Output of a DFT surrogate for materials that may not exist (not calculations).

According to ML-r2SCAN+rVV10, bilayer GeAsSe (remark: this method failed a lab check) has a work of adhesion (Wad) of 0.272 J/m^2.

According to ML-r2SCAN+rVV10, BL CuYP₂Se₆ (SG #148) (remark: this method failed a lab check) has a work of adhesion (Wad) of 0.260 J/m^2.

According to ML-r2SCAN+rVV10, the HfNI bilayer (remark: this method failed a lab check) has a work of adhesion (Wad) of 0.277 J/m^2.

At the ML-r2SCAN+rVV10 level, the LuOBr bilayer (remark: this method failed a lab check) shows a work of adhesion (Wad) of 0.272 J/m^2.

According to ML-r2SCAN+rVV10, the PdCl₂ bilayer (remark: this method failed a lab check) has a work of adhesion (Wad) of 0.258 J/m^2.

At the ML-r2SCAN+rVV10 level, the MoOsSe₄ bilayer (remark: this method failed a lab check) shows a work of adhesion (Wad) of 0.355 J/m^2.

According to ML-r2SCAN+rVV10, the InAgCl₄ bilayer (remark: this method failed a lab check) has a work of adhesion (Wad) of 0.216 J/m^2.

At the ML-r2SCAN+rVV10 level, the InSiS₃ bilayer (remark: this method failed a lab check) shows a work of adhesion (Wad) of 0.242 J/m^2.

At the ML-r2SCAN+rVV10 level, the AgGeSO₃F₃ bilayer (remark: this method failed a lab check) shows a work of adhesion (Wad) of 0.264 J/m^2.

At the ML-r2SCAN+rVV10 level, the MgB₂Se₆ bilayer (remark: this method failed a lab check) shows a work of adhesion (Wad) of 0.264 J/m^2.

According to ML-r2SCAN+rVV10, the LuAgP₂Se₆ bilayer (remark: this method failed a lab check) has a work of adhesion (Wad) of 0.256 J/m^2.

At the ML-r2SCAN+rVV10 level, BL MgCl₂ (SG #164) (remark: this method failed a lab check) shows a work of adhesion (Wad) of 0.168 J/m^2.